Neural-network predictions for real and hypothetical materials (not calculations)

Calculations on 76.5SiO2-14.8Y2O3-6.2Sc2O3-2.5Al2O3 glass (mol%) with ML-r2SCAN (remark: a learned potential made the glass) yield an estimated Eg (with band tails) of 4.62 eV.
Calculations on a (101) slab of monoclinic La4Pd2Ga5 [P2/m, no. 10] with ML-RPBE yield a N adsorption energy (RPBE) of -1.06 eV.
With ML-r2SCAN+rVV10, we obtain for a (10-1) slab of monoclinic Nb3Hf2Ga3C [C2/m, no. 12] a work function φ of 4.15 eV.
Calculations on the (011) surface of CuMgCrTe3 [Pmmm] with ML-r2SCAN+rVV10 yield a work function φ of 5.01 eV.
With ML-HSE06, we obtain for hexagonal AcAlN [P6_3/mcm, no. 193] an estimated bandgap of 0.00 eV.
With ML-r2SCAN, we obtain for triclinic Ba2B10S17 [P-1, no. 2] a static dielectric constant κ of 7.7.
With ML-HSE06, we obtain for tetragonal BiPSe4 [I-4, no. 82] a static dielectric constant κ of 23.4.
Calculations on triclinic Li8O(O2)3 [P-1, no. 2] with ML-r2SCAN yield a shear modulus of 44.2 GPa.
Calculations on a (210) slab of orthorhombic ZnAl2GeAs4 [P222_1, no. 17] with an ML model of the study of adsorption in HSE06 (starting from r2SCAN's structures) yield a HSE06 ΔE_ads(H) of -0.08 eV.
With ML-r2SCAN, we obtain for a-SiO2/(B,Ra)Ox/a-HfO2 (B:Ra = 75:25 in the interlayer) (remark: a learned potential made the glass; this method failed a lab check; the HfO2 is largely crystalline) a gate threshold voltage shift of -0.689 V.
Calculations on a dilute Ru impurity in bcc tantalum with ML-r2SCAN yield a solution energy E_sol (elemental solute reference) of -1.34 eV.
Calculations on a (0001) slab of trigonal Cu3InSn4Sb [P3m1, no. 156] with ML-RPBE yield an E_ads of OH (RPBE) of 0.33 eV.
Calculations on the Ni(100)/1L BiOBr junction with ML-r2SCAN+rVV10 yield an unrelaxed work of separation W_sep of 0.70 J/m².
Calculations on CaO(001) covered by RuAl(110) with ML-r2SCAN+rVV10 with HSE06 band edges yield an electron barrier height of 2.47 eV.
Calculations on orthorhombic Hf3Ti3Sn2C4 [P2_12_12_1, no. 19] with ML-r2SCAN yield an electrical resistivity at 300 K of 22.5 μΩ-cm.
Calculations on monoclinic KDyBeCdHgTe5 [C2/c, no. 15] with ML-r2SCAN+rVV10, quasi-harmonic to first order yield a direction-averaged linear expansion coefficient αL(300 K) computed with the r2SCAN functional of 14.8 ppm/°C.
Calculations on triclinic Ca2CuTaO6 [P-1, no. 2] with ML-r2SCAN+U (remark: without LO-TO splitting) yield a top zone-centre optical mode of 800 cm^-1.
With ML-r2SCAN, we obtain for Li2RuNbO6 [P2/c] a formation enthalpy of -2.12 eV atom⁻¹.
With ML-r2SCAN+rVV10 with HSE06 band edges, we obtain for the Al(100)/1L PtS2 junction (remark: this method failed a lab check) an electron barrier height of 1.09 eV.
Calculations on a (11-22) slab of trigonal BaBiAsO6 [P312, no. 149] with ML-r2SCAN yield an ionization potential of 6.46 eV.
With ML-r2SCAN with hybrid band edges, we obtain for amorphous Sc0.9Zr0.1O1.55 on 1L MoSe2 (remark: a learned potential made the glass; this method failed a lab check) a CBO (Sc0.9Zr0.1O1.55 − MoSe2) of 2.29 eV.
Calculations on the β-(In0.125Ga0.875)2O3/β-(Al0.375Ga0.625)2O3 heterojunction (substrate: β-Ga2O3(010)) with an ML model of a dielectric-dependent hybrid + SOC (remark: this method failed a lab check) yield a CBO (β-Al0.75Ga1.25O3 − β-In0.25Ga1.75O3) of 1.01 eV.
With ML-r2SCAN+rVV10, we obtain for 55Ta2O5-38.8SiO2-6.2GeO2 glass (mol%) (remark: a learned potential made the glass) an E_form of -2.96 eV atom⁻¹.
With ML-r2SCAN, we obtain for monoclinic Y6C3SeS2 [C2/m, no. 12] a formation enthalpy of -1.50 eV atom⁻¹.
Calculations on AgMg(110) on WSi2(001) (molybdenum disilicide structure) with ML-r2SCAN+rVV10 (remark: this method failed a lab check) yield a work of separation (WoS) of 2.27 J/m².
Calculations on cubic Ba2PaWO6 [Fm-3m, no. 225] with ML-r2SCAN+U yield a mh* of 1.65 m_e.
With ML-r2SCAN+rVV10 with HSE06 band edges, we obtain for cubic RbCaF3(100) on a rhombohedral BaTiO3(11-20) substrate a VBO (RbCaF3 − BaTiO3) of -2.87 eV.
Calculations on triclinic La2Hf3Zr2Mo6O31 [P-1, no. 2] with ML-r2SCAN yield a mh* of 13.4 m_e.
Calculations on Pm-3m NiAl(110) on Fm-3m HgF2(110) with ML-r2SCAN+rVV10 (remark: this method failed a lab check) yield a work of interfacial separation of 2.92 J/m².
With ML-HSE06, we obtain for monoclinic Sb2SiS6 [P2/c, no. 13] a clamped-ion dielectric permittivity ε(∞) of 6.84.
With ML-r2SCAN+rVV10, we obtain for hexagonal MgMoN2(10-12)/tetragonal ZnGeAs2(100) (remark: this method failed a lab check) a work of interfacial separation of 1.50 J/m².
Calculations on Ti3SiC2 in contact with ZnS(110) with ML-r2SCAN yield an interface energy of -1.43 J/m².